AcOCl(001)/Si(110) was studied in ML-r²SCAN+rVV10 with HSE06 band edges, where its barrier height for holes going from AcOCl to Si equals -2.87 eV. Within ML-DD-r²SCANH with spin-orbit coupling, LaAgAlTaS₆ [F4̄3m] is found to have an estimated bandgap energy of 1.06 eV.